Rough figures, taken from calculations and perturbed at random

approximate hybrid DFT (HSE06) gives the vacancy–Hf complex (VZn–HfIn) in InGaZnO₄ (space group P2/m) (an ordered alloy) (remark: the host may rearrange around Hf_In–v_Zn(+2); a lower state of Hf_In–v_Zn(+2) may be missing; the host may rearrange around v_Zn(+1); a lower state of v_Zn(+1) may be missing) a binding energy (positive if they attract) (Fermi level at the valence band's top) of -0.78 eV. approximate hybrid DFT (HSE06) gives the Ti–B complex (TiMg–BMg) in rock salt MgO (remark: B_Mg–Ti_Mg can rearrange into a lower defect) a binding energy (positive if they attract) (B_Mg(+1) + Ti_Mg(0) → B_Mg–Ti_Mg(+1)) of 0 eV. approximate hybrid DFT (HSE06) predicts that Sb on Si's site next to interstitial Si in diamond cubic Si (space group Fd-3m) has a binding energy (positive if they attract) (between neutral defects) of 0.3 eV. approximate hybrid DFT (HSE06) predicts that the vacancy–B complex (VSi–BSi) in β-SiC (remark: B_Si–v_Si(0) can rearrange into a lower defect; B_Si–v_Si can rearrange into a lower defect; v_Si can rearrange into a lower defect) has a binding energy (positive if they attract) (B_Si(0) + v_Si(0) → B_Si–v_Si(0)) of 0.73 eV. approximate hybrid DFT (HSE06) predicts that Al on Zn's site next to Cl on Te's site in ZnTe (space group F-43m) (remark: Al_Zn–Cl_Te(-2) can rearrange into a lower defect; the host may rearrange around Al_Zn–Cl_Te(-2); Al_Zn–Cl_Te can rearrange into a lower defect; the host may rearrange around Cl_Te(-1)) has a binding energy (positive if they attract) (Al_Zn(+1) + Cl_Te(-1) + 2 e⁻ → Al_Zn–Cl_Te(-2)) of 0.62 eV. approximate hybrid DFT (HSE06) predicts that an oxygen divacancy (VO–VO) in HfZrO₄ (space group Pc) (an ordered alloy) has a binding energy (positive if they attract) (between neutral defects) of -0.3 eV. approximate hybrid DFT (HSE06) gives the In–Al complex (InZn–AlZn) in wurtzite ZnO (space group P6₃mc) a binding energy (positive if they attract) (Al_Zn(+1) + In_Zn(+1) → Al_Zn–In_Zn(+2)) of -0.31 eV. approximate hybrid DFT (HSE06) predicts that the H–H complex (Hᵢ–Hᵢ) in tetragonal SrTiO₃ (remark: sensitive to the host's soft mode; the perfect host can distort, which the reference lacks) has a binding energy (positive if they attract) (Fermi level at mid-gap) of -0.3 eV. approximate hybrid DFT (HSE06) predicts that the vacancy–Ga complex (VO–GaSn) in rutile SnO₂ has a binding energy (positive if they attract) (between neutral defects) of 2.53 eV. approximate hybrid DFT (HSE06) predicts that Al on In's site next to Mg on In's site in bixbyite In2O3 (space group Ia-3) has a binding energy (positive if they attract) (Al_In(0) + Mg_In(-1) → Al_In–Mg_In(-1)) of 0.21 eV. approximate hybrid DFT (HSE06) gives the Be–Be complex (BeAl–BeAl) in 2H-AlN (remark: the host may rearrange around Be_Al–Be_Al(+1)) a binding energy (positive if they attract) (Fermi level at the valence band's top) of 1.01 eV. approximate hybrid DFT (HSE06) gives Mg on B's site next to N on B's site in h-BN (space group P63/mmc) (remark: N_B(+2) may not be converged) a binding energy (positive if they attract) (Fermi level at the valence band's top) of 0.96 eV.